| Formula | Symmetry | Theory | r2SCAN-calculated average linear thermal expansivity at T = 300 K [ppm/°C] |
|---|---|---|---|
| Ti2CO | R-3m | ML-r²SCAN, quasi-harmonic to first order | 7 |